Surrogate-model predictions

| compound | theory | separation work [J/m^2] |
|---|---|---|
| Pa-3 SrN2O6(100) on R-3c LaAlO3(01-12) | ML-r²SCAN+rVV10 | 1.09 |
| Mo2B(211) grown on YH2(110) | ML-r²SCAN+rVV10 | 2.33 |